Estimates from a network trained on simulations (not simulated directly):

a-Al$_2$O$_3$ gate dielectric on In$_2$AsP by ML-r²SCAN with hybrid band edges (remark: a learned potential made the glass; this method failed a lab check) → electron barrier 3.23 eV
amorphous Hf0.7B0.3O1.85 on SiGe by ML-r²SCAN with hybrid band edges (remark: a learned potential made the glass; this method failed a lab check) → electron barrier 2.27 eV
a-Ge$_{0.8}$Al$_{0.2}$O$_{1.9}$ gate dielectric on 4H-SiC by ML-r²SCAN with hybrid band edges (remark: a learned potential made the glass; this method failed a lab check) → electron barrier 0.13 eV
a-CaO gate dielectric on SiGe$_3$ by ML-r²SCAN with hybrid band edges (remark: a learned potential made the glass; this method failed a lab check) → electron barrier 1.70 eV
a-Y$_{0.8}$Zr$_{0.2}$O$_{1.6}$ gate dielectric on Ge by ML-r²SCAN with hybrid band edges (remark: a learned potential made the glass; this method failed a lab check) → electron barrier 2.51 eV
amorphous B0.6Lu0.4O1.5 on monolayer WSe2 by ML-r²SCAN with hybrid band edges (remark: a learned potential made the glass; this method failed a lab check) → electron barrier 2.29 eV
a-Y$_{0.6}$Er$_{0.4}$O$_{1.5}$ gate dielectric on In$_2$AsP by ML-r²SCAN with hybrid band edges (remark: a learned potential made the glass; this method failed a lab check; 4f levels left out) → electron barrier 2.70 eV
amorphous Ta0.8Zr0.2O2.4 on monolayer WSe2 by ML-r²SCAN with hybrid band edges (remark: a learned potential made the glass; this method failed a lab check) → electron barrier 0.36 eV
a-Ta$_2$O$_5$ gate dielectric on MoSe$_2$ monolayer by ML-r²SCAN with hybrid band edges (remark: a learned potential made the glass; this method failed a lab check) → electron barrier 0.64 eV
a-B$_{0.8}$Ge$_{0.2}$O$_{1.6}$ gate dielectric on 4H-SiC by ML-r²SCAN with hybrid band edges (remark: a learned potential made the glass; this method failed a lab check) → electron barrier 2.71 eV
a-Zr$_{0.7}$Si$_{0.3}$O$_2$ gate dielectric on WS$_2$ monolayer by ML-r²SCAN with hybrid band edges (remark: a learned potential made the glass; this method failed a lab check) → electron barrier 1.56 eV
a-Er$_{0.6}$Zr$_{0.4}$O$_{1.46}$N$_{0.16}$ gate dielectric on GaN by ML-r²SCAN with hybrid band edges (remark: a learned potential made the glass; this method failed a lab check; 4f levels left out) → electron barrier 1.36 eV
amorphous PrYO3 on GaN by ML-r²SCAN with hybrid band edges (remark: a learned potential made the glass; this method failed a lab check; 4f levels left out) → electron barrier 1.44 eV
a-Si$_{0.8}$Nb$_{0.2}$O$_{1.28}$Tb$_{0.55}$ gate dielectric on MoTe$_2$ monolayer by ML-r²SCAN with hybrid band edges (remark: a learned potential made the glass; this method failed a lab check; 4f levels left out) → electron barrier 1.92 eV
amorphous Si0.6P0.4O2.2 on GaN by ML-r²SCAN with hybrid band edges (remark: a learned potential made the glass; this method failed a lab check) → electron barrier 4.32 eV
a-Zn$_{0.7}$Ta$_{0.3}$O$_{1.45}$ gate dielectric on GaN by ML-r²SCAN with hybrid band edges (remark: a learned potential made the glass; this method failed a lab check) → electron barrier 0.80 eV
amorphous Ti0.5Ba0.5O0.91N0.39 on GaN by ML-r²SCAN with hybrid band edges (remark: a learned potential made the glass; this method failed a lab check) → electron barrier 1.22 eV
a-Lu$_{0.6}$P$_{0.4}$O$_{1.9}$ gate dielectric on Si by ML-r²SCAN with hybrid band edges (remark: a learned potential made the glass; this method failed a lab check) → electron barrier 2.72 eV
a-Si$_{0.8}$P$_{0.2}$O$_{2.1}$ gate dielectric on Ge by ML-r²SCAN with hybrid band edges (remark: a learned potential made the glass; this method failed a lab check) → electron barrier 4.39 eV
a-In$_{0.7}$B$_{0.3}$O$_{1.09}$N$_{0.27}$ gate dielectric on GaAs by ML-r²SCAN with hybrid band edges (remark: a learned potential made the glass; this method failed a lab check) → electron barrier -0.60 eV
amorphous GeO2 on GaN by ML-r²SCAN with hybrid band edges (remark: a learned potential made the glass; this method failed a lab check) → electron barrier 0.94 eV
a-Hf$_{0.6}$Zr$_{0.4}$O$_2$ gate dielectric on Ge$_7$Sn by ML-r²SCAN with hybrid band edges (remark: a learned potential made the glass; this method failed a lab check) → electron barrier 2.83 eV
a-Si$_{0.6}$Sr$_{0.4}$O$_{0.97}$N$_{0.42}$ gate dielectric on In$_2$AsP by ML-r²SCAN with hybrid band edges (remark: a learned potential made the glass; this method failed a lab check) → electron barrier 3.28 eV
a-Ta$_{0.9}$Sr$_{0.1}$O$_{2.35}$ gate dielectric on InAs by ML-r²SCAN with hybrid band edges (remark: a learned potential made the glass; this method failed a lab check) → electron barrier 2.71 eV
a-Be$_{0.5}$Zr$_{0.5}$O$_{1.09}$N$_{0.27}$ gate dielectric on SiGe by ML-r²SCAN with hybrid band edges (remark: a learned potential made the glass; this method failed a lab check) → electron barrier 1.53 eV
amorphous Gd0.7Er0.3O1.5 on Si by ML-r²SCAN with hybrid band edges (remark: a learned potential made the glass; this method failed a lab check; 4f levels left out) → electron barrier 1.54 eV
a-Nb$_{0.8}$Nd$_{0.2}$O$_{2.3}$ gate dielectric on GaN by ML-r²SCAN with hybrid band edges (remark: a learned potential made the glass; this method failed a lab check; 4f levels left out) → electron barrier 1.01 eV
a-Ti$_{0.9}$Zr$_{0.1}$O$_{1.22}$N$_{0.52}$ gate dielectric on GaN by ML-r²SCAN with hybrid band edges (remark: a learned potential made the glass; this method failed a lab check) → electron barrier 0.10 eV
a-La$_{0.8}$Nb$_{0.2}$O$_{1.7}$ gate dielectric on 4H-SiC by ML-r²SCAN with hybrid band edges (remark: a learned potential made the glass; this method failed a lab check) → electron barrier 0.13 eV
a-LuYO$_3$ gate dielectric on GaN by ML-r²SCAN with hybrid band edges (remark: a learned potential made the glass; this method failed a lab check) → electron barrier 1.32 eV
a-Ca$_{0.7}$Ta$_{0.3}$O$_{1.45}$ gate dielectric on Si by ML-r²SCAN with hybrid band edges (remark: a learned potential made the glass; this method failed a lab check) → electron barrier 1.39 eV
a-Ge$_{0.7}$Sr$_{0.3}$O$_{1.7}$ gate dielectric on GaN by ML-r²SCAN with hybrid band edges (remark: a learned potential made the glass; this method failed a lab check) → electron barrier 1.22 eV